Neural-network predictions for real and hypothetical materials (not first-principles results).

We ran ML-r2SCAN with HSE06's shift on amorphous Si0.86Sr0.07Al0.07O1.38N0.34 (remark: a learned potential made the glass; this method failed a lab check) and found that its estimated Tauc gap is 5.82 eV.
When CsRb2UI6 (P21/c) is calculated with ML-r2SCAN+U, the formation energy is -1.59 eV/atom.
We ran ML-r²SCAN on a (11-20)-oriented surface of Cu4AuZn (P6/mmm) and found that its work function is 4.75 eV.
We ran ML-r²SCAN on a-SiO2/a-HfO2 (oxide layer: 50% V + 50% Ta) (remark: a learned potential made the glass; this method failed a lab check; the HfO2 is largely crystalline) and found that its threshold shift is -0.289 V.
When CdCAsP (Cc) is calculated with ML-r2SCAN+rVV10, the estimated band gap is 1.04 eV.
We ran ML-r²SCAN on Sr7Zn2Bi3As3 (Cm) (remark: without LO-TO splitting) and found that its highest zone-center phonon frequency is 214 cm-1.
When a pair of Cu_Sc and Sc_Cu antisite defects in ScCuPd (C2221) (charge: 0) is calculated with ML-r²SCAN, the energy to exchange two nearby atoms is 1.32 eV.
When pyrochlore Hg2Nb2O7 is calculated with ML-r²SCAN, the electronic permittivity by r2SCAN is 6.93.
When Ba3Sb2Se7 (C2/c) is calculated with ML-r2SCAN+rVV10, the estimated band gap is 1.62 eV.
We ran ML-HSE06 on Zr replacing In in In2O3 (R-3c) (remark: further charges may be stable) and found that its transition level above valence band (+1/0) is 2.70 eV.
We ran ML-r2SCAN+rVV10 on a film of Bi4Se3(0001) on MgO(100), lattice match 2 (remark: this method failed a lab check) and found that its work of separation is 0.33 J/m².
When Ta3Sn on top of Ge(110) is calculated with ML-r2SCAN with HSE06 band edges (remark: this method failed a lab check), the electron barrier is 0.54 eV.
When amorphous Te48Ga31S21 is calculated with ML-HSE06 (remark: a learned potential made the glass), the estimated gap without tail states is 1.64 eV.
We ran ML-r2SCAN+rVV10 on the WS2 bilayer (space group No. 160) (remark: this method failed a lab check) and found that its work of separation is 0.344 J/m².
We ran ML-HSE06 + SOC on the MgS0.9375Se0.0625/AlAs0.75P0.25 interface, (001) orientation, at the in-plane lattice constant of GaAs (remark: this method failed a lab check) and found that its hole barrier from the first layer into the second is -1.99 eV.
We ran ML-r²SCAN on a pair of Hf_Ge and Ge_Hf antisite defects in Hf7MnAl3Ge8 (P4/nmm) (charge: 0) and found that its energy to exchange two nearby atoms is 2.54 eV.
When a film of TmAu(110) on Sc2Si2O7(010) is calculated with ML-r2SCAN+rVV10 with HSE06 band edges (remark: this method failed a lab check; 4f levels left out), the electron barrier is 1.25 eV.
We ran ML-r²SCAN on NbHTe2 (Cmcm) (at 300 kelvin) and found that its isotopically pure lattice thermal conductivity is 17.1 W/(m K).
We ran ML-r2SCAN+rVV10 on the (100) surface of K3Mg2NpS6 (C2/m) (from the bulk band edges) and found that its ionization energy is 4.23 eV.
We ran ML-r2SCAN+rVV10 with HSE06 band edges on Pt3Sn(111) on BiOCl(001) (matlockite structure) and found that its electron barrier is 0.36 eV.
We ran ML-r2SCAN+rVV10 on monolayer α-In2Se3 (octahedral In down) on VN(100) and found that its unrelaxed work of separation is 0.75 J/m².
When Rb2SrBr4 (Pbam) is calculated with ML-r2SCAN+rVV10, the shear modulus is 7.5 GPa.
We ran ML-r2SCAN+rVV10 with HSE06 band edges on 1L-ZrSe2/Cu(110) (remark: this method failed a lab check) and found that its electron barrier is 0.24 eV.
We ran ML-r2SCAN+U on Sr15Mn2Ni3O20 (C2/c) and found that its bulk modulus is 98 GPa.
We ran ML-r²SCAN on CSn7O16 (Immm) (at 300 kelvin) and found that its isotopically pure lattice thermal conductivity is 18.7 W/(m K).
We ran ML-r2SCAN+rVV10 on Cs3Er2TiTlS8 (C2/m) and found that its mean electron effective mass is 1.23 m_e.
When the LaAlO3/Ba0.5Pb0.5TiO3 interface, (001) orientation, at the in-plane lattice constant of SrTiO3 is calculated with an ML model of a dielectric-dependent hybrid + SOC (remark: this method failed a lab check), the electron barrier from the first layer into the second is -2.03 eV.
We ran ML-r2SCAN+rVV10 on amorphous S33Sb24Ge22Se21 (remark: a learned potential made the glass) and found that its formation energy is -0.16 eV/atom.
When amorphous Si0.6Zr0.4O2 on 1L-WS2 is calculated with ML-r2SCAN with hybrid band edges (remark: a learned potential made the glass; this method failed a lab check), the electron barrier is 1.97 eV.
We ran an ML model of a learned potential on amorphous S64Sb11Ge10Se10Si5 and found that its density is 2.88 g/cm³.
We ran ML-r2SCAN+rVV10 on amorphous Zr36Ti35Ta26Ge3 oxide (remark: a learned potential made the glass) and found that its Young's modulus is 115 GPa.
When the In0.8125Ga0.1875P/In0.1875Al0.625Ga0.1875Sb interface, (001) orientation, at the in-plane lattice constant of InP is calculated with ML-HSE06 + SOC (remark: this method failed a lab check), the hole barrier from the first layer into the second is -1.04 eV.